Output of a DFT surrogate for real and hypothetical materials.

With ML-HSE06 + spin-orbit coupling, we obtain for Zn0.1875Cd0.8125Se/ZnS on InP(001) (remark: this method failed a lab check) a conduction band step from Zn0.1875Cd0.8125Se to ZnS of 0.67 eV.

Calculations on melt-quenched amorphous 77HfO2–23TiO2 (mol%) with ML-r²SCAN+rVV10 (remark: a learned potential made the glass) yield an E of 145 GPa.

With ML-r²SCAN+rVV10, we obtain for melt-quenched amorphous 72.2Li2O–13Sc2O3–14.8HfO2 (mol%) (remark: a learned potential made the glass) an E of 89 GPa.

With ML-r2SCAN meta-GGA, we obtain for Sr/In site exchange in Sr3In2O6 (space group I4/mmm, no. 139) (charge: 0) a close anti-site pair energy of 1.77 eV.

Calculations on TeO2(101) contacted by δ-NbN(100) with ML-r²SCAN+rVV10 with HSE06 band edges (remark: this method failed a lab check) yield an n-type SBH of 1.21 eV.

Calculations on NpCo2Cu21Ge5 (space group I4/mmm, no. 139) with ML-r2SCAN meta-GGA yield a bulk modulus of 143 GPa.

With ML-r2SCAN meta-GGA, we obtain for Ca8ZnGa3Si4Ir8 (space group P4mm, no. 99) a bulk modulus of 74 GPa.

Calculations on the single-layer MoSe2/TiN(100) interface with ML-r²SCAN+rVV10 with HSE06 band edges (remark: this method failed a lab check) yield an n-type SBH of 0.21 eV.

With ML-r2SCAN meta-GGA, we obtain for the (01-12) surface of TlW(PO4)3 (space group R-3, no. 148) an ionization energy of 8.37 eV.

Calculations on bilayer VTe2 with ML-r²SCAN+rVV10 (remark: this method failed a lab check) yield an energy per unit area required to separate the layers of 0.361 J/m2.

With ML-r2SCAN meta-GGA, we obtain for Y5Tm3Sb7 (space group Fm-3m) a ΔHf of -1.34 eV atom⁻¹.

With ML-r2SCAN meta-GGA, we obtain for the (10-1) surface of Gd2Hf4O11 (space group C2/c) (from the bulk band edges) an ionization energy of 6.76 eV.

Calculations on BiOF(001)/Cu2O(110) with ML-r²SCAN+rVV10 with HSE06 band edges yield a valence band step from Cu2O to BiOF of -3.13 eV.

Calculations on antimony on the aluminum site in AlGaSb2Se6 (space group P-1, no. 2) with ML-HSE06 hybrid DFT (remark: further charges may be stable) yield a (0/+) CTL above the VBM of 0.51 eV.

With ML-r²SCAN+rVV10, we obtain for the single-layer SnSe2/As(0001) interface a work of adhesion W_adh for rigid separation of 0.32 J/m2.

With ML-r²SCAN+rVV10, we obtain for MgMn3Te4 (space group P-4m2, no. 115) a lattice contribution to the thermal conductivity at 300 K (directional average, single isotope per element, r2SCAN + BTE) of 7.7 W m⁻¹ K⁻¹.